{"formula": "MoIr/4H-SiC(000-1) stack", "xc": "ML-r2SCAN with HSE06 band edges", "remark": "this method failed a lab check", "electron Schottky barrier [eV]": 1.08}
{"formula": "R-3m HgIn(01-12) covered by R-3m PdCoO2(01-12)", "xc": "ML-r2SCAN+rVV10", "remark": "this method failed a lab check", "work per unit area to separate the interface into two free surfaces [J m-2]": 1.50}
{"formula": "Cd2Ga2Te5", "sg": "P-3m1", "xc": "ML-r2SCAN and r2SCAN+rVV10", "electronic part of the relative permittivity (ε_el)": 10.2}
{"formula": "tetragonal gallium aluminum antimonide (GaAl4Sb5)", "sg": "I-4", "xc": "ML-r2SCAN+rVV10", "average electron effective mass [m_e]": 0.31}
{"formula": "trigonal Y3NiRu2 intermetallic", "sg": "P31c", "xc": "ML-r2SCAN", "formation enthalpy [eV/atom]": -0.30}
{"formula": "orthorhombic Zr3RhIr2 intermetallic", "sg": "Immm", "case": "(0 1 0)-oriented surface", "xc": "ML-r2SCAN", "E_surf [J m-2]": 1.81}
{"formula": "amorphous Fe42Mg42Al16 oxide", "xc": "ML-HSE06", "remark": "a learned potential made the glass", "estimated energy gap including band tails [eV]": 4.24}
{"formula": "monoclinic tin molybdenum oxide (SnMoO2)", "sg": "C2/m", "xc": "ML-r2SCAN", "remark": "without LO-TO splitting", "ω_max(Γ) [cm-1]": 560}
{"formula": "bilayer Fe3S4", "xc": "ML-r2SCAN+rVV10", "remark": "this method failed a lab check", "energy per unit area required to separate the layers [J m-2]": 0.381}
{"formula": "K2SiSnSe6", "sg": "P-1", "case": "Sb on Se's site", "xc": "ML-HSE06", "remark": "further charges may be stable", "(-/0) level relative to the valence band maximum [eV]": 1.35}
{"formula": "tetragonal Mn3Au5 intermetallic", "sg": "P4/mmm", "xc": "ML-r2SCAN", "estimated VBM–CBM gap [eV]": 0.00}
{"formula": "vanadium(110) on top of lithium fluoride (001)", "xc": "ML-r2SCAN+rVV10", "remark": "this method failed a lab check", "reversible work per unit area to separate the interface into two free surfaces [J m-2]": 0.33}
{"formula": "AgMg2AlSe4", "sg": "I-42m", "case": "Li on Mg's site", "xc": "ML-DD-RSH-CAM", "remark": "further charges may be stable", "(-/0) level relative to the valence band maximum [eV]": 0.93}
{"formula": "monoclinic Ge2 Ni3 O16 Ti3", "sg": "Cm", "xc": "ML-HSE06", "estimated VBM–CBM gap [eV]": 2.04}
{"formula": "lanthanum scandate/barium titanate heterojunction, (001) orientation, at the in-plane lattice constant of LaScO3", "xc": "an ML model of a dielectric-dependent hybrid + spin-orbit coupling", "remark": "this method failed a lab check", "conduction band offset (BaTiO3 relative to LaScO3) [eV]": -2.75}
{"formula": "BaMgSc2MnTe6", "sg": "P21", "xc": "ML-r2SCAN+rVV10", "hole effective mass m_h* [m_e]": 0.79}